These calculated values have been blurred a little, so none is exact.

For the complex formed by Si-site P and a Si antisite on the Hf site in HfSiO4 (I4_1/amd, tetragonal), we find the approximate r²SCAN (0/+) CTL above the VBM to be 4.20 eV.
When Al on Si's site next to S on Si's site in diamond cubic Si (Fd-3m) is treated with approximate HSE06, the pairing energy (positive if bound) for neutral defects is about 2.11 eV.
Approximate HSE06 pairing energy (positive if bound) for (Zn_Ga-Va_Ga)[0] formed from Zn_Ga[−] + Va_Ga[0] + h⁺ for the complex formed by Ga-site Zn and a vacant Ga site in zinc-blende GaAs (F-43m, cubic) (remark: Zn_Ga–v_Ga(0) can rearrange into a lower defect; the host may rearrange around Zn_Ga–v_Ga(0); Zn_Ga–v_Ga can rearrange into a lower defect; v_Ga can rearrange into a lower defect): about 0.3 eV.
Method: approximate PBE0; property: pairing energy (positive if bound) for (H_i-H_i)[2+] formed from H_i[+] + H_i[+]; structure: the complex formed by a H interstitial and a H interstitial in w-AlN; value: about -0.45 eV.
Modelling O-vacancy-assisted migration of O-site N in rock-salt MgO (Fm-3m, cubic, -1 charge state) with approximate r²SCAN, one finds that the 3D migration barrier is about 5.48 eV.
If you need the valence band offset of ZrS2 with respect to Bi2Te3 for a bilayer with Bi2Te3 on top of ZrS2 (remark: this method failed a lab check: barrier for holes), approximate r2SCAN+rVV10 with HSE06 band edges gives -1.13 eV.
The predicted conduction band offset of MgS with respect to Hg0.4375Zn0.5625S0.4375Se0.5625 for Hg0.4375Zn0.5625S0.4375Se0.5625/MgS, pseudomorphic on MgS(001), using approximate HSE06 with spin–orbit coupling, is about 1.6 eV.
When a bilayer with MoSe2 on top of GaS (remark: this method failed a lab check: barrier for holes) is treated with approximate r2SCAN+rVV10 with HSE06 band edges, the valence band offset of GaS with respect to MoSe2 is about -0.92 eV.
For the work of separation for Sr(001) on ZrC(001) (rock salt structure), the approximate r2SCAN+rVV10 value is about 1.19 J m-2.
Estimated electron barrier height shift for As in a void on the film side of the a-Ti0.50Si0.50/Si interface (sample 6, site 3, coordinated by 2 Ti and 6 Si) (approximate r2SCAN (VASP, unrelaxed)): 0.03 eV.
At the approximate r²SCAN level, the pairing energy (positive if bound) for (Al_Ga-Va_O)[0] formed from Al_Ga[0] + Va_O[0] for the complex formed by Ga-site Al and a vacant O site in β-Ga2O3 is -0.1 eV.
The approximate r2SCAN+rVV10 with HSE06 band edges value of the valence band offset of NbO2 with respect to CsS for the NbO2(121)/CsS(010) heterointerface is 0.77 eV.
For Zn0.1875Mg0.8125Se/CdS0.75Se0.25 on InP(001), the valence band offset of Zn0.1875Mg0.8125Se with respect to CdS0.75Se0.25 expected from approximate HSE06 with spin–orbit coupling is -0.33 eV.
For the pairing energy (positive if bound) for neutral defects of Cd on Ga's site next to interstitial Li in wurtzite GaN (P63mc), approximate HSE06 yields about 2.9 eV.
